Rough figures, taken from calculations and perturbed at random.

If approximate HSE is used for a defect pair of a nitrogen substitutional on oxygen and a nitrogen substitutional on oxygen in Cu2O (Pn-3m), the resulting binding energy (positive if they attract) (between neutral defects) is about 0.03 eV.
Within approximate HSE, the binding energy (positive if they attract) (between neutral defects) for a defect pair of a beryllium substitutional on indium and a selenium substitutional on phosphorus in zinc blende InP (F-43m) comes to 1.71 eV.
For a defect pair of a nitrogen-on-oxygen antisite defect and an oxygen-on-nitrogen antisite defect in Si2N2O (Cmc2_1), the binding energy (positive if they attract) (between neutral defects) expected from approximate HSE is about 3.81 eV.
Approximate HSE predicts the binding energy (positive if they attract) (between neutral defects) for a defect pair of an oxygen substitutional on carbon and an oxygen substitutional on carbon in 3C-SiC to be 0.6 eV.
In the case of a defect pair of an indium substitutional on gallium and an indium substitutional on gallium in hexagonal GaN, the binding energy (positive if they attract) (between neutral defects) from approximate HSE is about -0.3 eV.
Method: approximate HSE; property: binding energy (positive if they attract) (between neutral defects); structure: a defect pair of a substitutional carbon dopant and a substitutional gallium dopant in diamond-cubic Ge; value: -0.07 eV.
Note that the approximate HSE binding energy (positive if they attract) (between neutral defects) for a defect pair of a lutetium substitutional on hafnium and a zirconium substitutional on hafnium in monoclinic HfO2 (P2_1/c) is -0.14 eV.
The approximate HSE binding energy (positive if they attract) (between neutral defects) for a defect pair of a carbon substitutional on nitrogen and a tin substitutional on gallium in wurtzite GaN (P6_3mc) is about 3.38 eV.
Approximate HSE | a defect pair of a zirconium substitutional on indium and a zirconium substitutional on indium in bixbyite In2O3 | binding energy (positive if they attract) (between neutral defects) | -0.49 eV
Within approximate HSE, the binding energy (positive if they attract) (between neutral defects) for a defect pair of a lanthanum substitutional on aluminum and a silicon substitutional on aluminum in α-Al2O3 comes to -0.2 eV.
Q: What is the approximate HSE binding energy (positive if they attract) (between neutral defects) for a defect pair of a strontium substitutional on zirconium and a strontium substitutional on zirconium in m-ZrO2 (remark: the host may rearrange around Sr_Zr–Sr_Zr(0); the host may rearrange around Sr_Zr(0))? A: 1.13 eV.
Note that the approximate HSE binding energy (positive if they attract) (between neutral defects) for Nb on Hf's site next to S on O's site in monoclinic HfO2 (P21/c) (remark: a level of Nb_Hf–S_O may be missing) is about 0.1 eV.
